Estimates, from a fitted model

Columns: ML-estimated formation enthalpy [eV/atom]; ML-estimated bulk modulus [GPa]; ML-estimated average volume per atom [Å³/atom]; ML-estimated polycrystalline Young's modulus [GPa]
Pd2AuSi -0.43, 167, 14.73, 112
BiH3 0.28, 13.4, 16.32, 18.6
GaBr2 -1.05, 12.3, 32.2, 16.6
CsP3 -0.38, 12.4, 32.2, 17.1
BaYb2F8 -4.20, 71, 13.70, 98
Lu5GaSe9 -1.78, 64, 25.2, 73
SmNbPb3 -0.33, 73, 25.4, 74
Ba2CdPd3O6 -1.58, 87, 15.62, 73
Cd4Hg4Se3S5 -0.49, 56, 26.2, 45.5
YGaBr6 -1.60, 12.8, 32.8, 18.8
PrGaFeAs2O9 -2.12, 98, 13.05, 106
Sb8Se9 -0.23, 40.7, 27.4, 47.1
BiZrCl -1.18, 42.0, 26.9, 49.5
Eu2H6Fe -0.59, 50.1, 11.12, 85
Li3YCl6 -2.32, 25.0, 21.6, 33.5
LiZnF3 (Pnma) -2.86, 78, 10.20, 96
CaTi2O5 -3.37, 134, 12.05, 183
Ti0.4Si0.6H1.5 (Fm-3m) -0.17, 66, 9.37, 105
Ti0.67Sn0.33Se2 -0.94, 38.3, 23.3, 51
Mn0.05Li16.42Si3.95 (Cmcm, No. 63) -0.22, 28.2, 16.04, 48.3
Lu2Ni7 -0.40, 152, 13.72, 177
HfSi13 -0.06, 101, 18.08, 157
HfNiF6 -3.34, 26.7, 14.49, 68
AgCeF4 -3.36, 80, 14.86, 72